Machine-learning estimates, not calculations

Calculations on R-3 Mo3Te4(10-11) on C2/c Ta6S(10-1) with estimated r2SCAN+rVV10 yield a work of interfacial separation of 1.83 J m-2.